Estimated by a model fitted to DFT

Crystal; Symmetry; Case; Functional; Remark; Result
2H-WS2; #194; tin–carbon complex (Sn_W–C_S); estimated hybrid DFT (HSE06); shallow levels aren't counted; transition level above valence band (-1/-2) 0.75 eV
zincblende BAs; -; fluorine–carbon complex (F_i–C_i); surrogate hybrid DFT (HSE06); shallow levels aren't counted; transition level above valence band (+1/-1) 0.88 eV
hexagonal La2O3; P-3m1; Mg on La's site next to a vacancy of O; estimated hybrid DFT (HSE06); shallow levels aren't counted; transition level above valence band (-1/-3) 5.15 eV
3C-SiC; -; tellurium–chlorine complex (Te_Si–Cl_C); ML-predicted hybrid DFT (HSE06); shallow levels aren't counted; transition level above valence band (+5/+4) 0.05 eV
theta-Al2O3; C2/m; Si on O's site next to interstitial Fe; estimated hybrid DFT (HSE06); shallow levels aren't counted; transition level above valence band (+4/+2) 1.48 eV
wurtzite AlN; #186; niobium–lithium complex (Nb_Al–Li_Al); ML-predicted hybrid DFT (HSE06); shallow levels aren't counted; transition level above valence band (+1/0) 0.88 eV
baddeleyite-type HfO2; -; nitrogen–nitrogen complex (N_i–N_O); ML-hybrid DFT (HSE06); shallow levels aren't counted; transition level above valence band (-2/-4) 4 eV
c-Si; -; lutetium–gold complex (Lu_Si–Au_Si); ML-hybrid DFT (HSE06); shallow levels aren't counted; transition level above valence band (0/-1) 0.84 eV
zinc-blende GaAs; F-43m; As on Ga's site next to P on As's site; ML-estimated hybrid DFT (HSE06); shallow levels aren't counted; transition level above valence band (+2/+1) 0.25 eV
beta-Si3N4; -; tantalum–iodine complex (Ta_Si–I_N); ML-hybrid DFT (HSE06); shallow levels aren't counted; transition level above valence band (0/-1) 4.17 eV
diamond (C); -; vanadium interstitial paired with nitrogen on a lattice site; ML-hybrid DFT (HSE06); shallow levels aren't counted; transition level above valence band (+2/+1) 0.98 eV
sphalerite ZnSe; -; tin–phosphorus complex (Sn_Zn–P_Zn); estimated hybrid DFT (HSE06); shallow levels aren't counted; transition level above valence band (+3/+1) 1.04 eV
GaSb-I; -; chromium–vacancy complex (Cr_i–V_Ga); ML-hybrid DFT (HSE06); shallow levels aren't counted; transition level above valence band (0/-1) 0.08 eV
zircon (ZrSiO4); -; tellurium–phosphorus complex (Te_O–P_Si); ML-estimated hybrid DFT (HSE06); shallow levels aren't counted; transition level above valence band (-1/-3) 6.21 eV
zinc-blende ZnS; F-43m; Mn on Zn's site next to interstitial H; ML-hybrid DFT (HSE06); shallow levels aren't counted; transition level above valence band (+2/+1) 0.03 eV
rutile GeO2; -; hafnium–carbon complex (Hf_Ge–C_O); estimated hybrid DFT (HSE06); shallow levels aren't counted; transition level above valence band (+6/+4) 0.8 eV